Estimates, from a fitted model

For each compound: ML-estimated work function Φ [eV]; ML-estimated enthalpy of formation [eV per atom]; ML-estimated atomic volume Ω [Å³]; ML-estimated bulk modulus [GPa]; ML-estimated shear modulus [GPa]
tetragonal CaFe2Sb2 (I4/mmm, #139): 3.26 -0.38 20.8 55 20
Na2KRh(CN)6: 4.79 -0.15 18.09 17.1 7.8
Pr0.9Tb0.1B5.87: 3.08 -0.49 10.12 168 110
YbTi4: 3.50 -0.01 20.2 77 31
La0.59Sr0.41B6: 2.59 -0.47 10.14 171 150
Ce0.4La0.6B6.09: 2.40 -0.55 10.16 178 130
SrZn6: 3.82 -0.22 18.21 64 41
PtTe3: 4.89 -0.27 26.0 57 29
Ti0.4Sr0.6B6: 3.35 -0.42 9.20 176 160
As2Se5: 4.99 -0.08 27.0 13.6 10
Ta0.25Zr0.75C: 3.73 -1.02 12.48 245 190
TeS2: 5.02 0.00 26.2 16.3 12
Si2Sn3Te7: 4.94 -0.23 31.7 23.2 12
La0.17Sr0.83B6: 2.76 -0.45 10.55 163 120
SrNi6: 3.75 -0.09 13.95 123 59
AlSe: 5.36 -0.98 24.3 30.1 18
Gd2In6Tb: 3.83 -0.59 25.2 61 31
Cs6Al2HgS7: 3.64 -1.39 33.2 19.8 9
Na2Lu2CrAsS8: 4.60 -1.34 21.8 45.6 22
Yb0.92Sr0.08: 2.58 -0.05 40.7 17.1 10
La0.52Sr0.48B6: 2.63 -0.47 10.08 171 150
CrGaO3: 4.95 -2.31 9.72 220 110
orthorhombic Yb3Si5 (Cmcm, #63): 3.69 -0.61 19.33 85 51
Al0.63P0.37Ni: 4.70 -0.63 11.96 159 66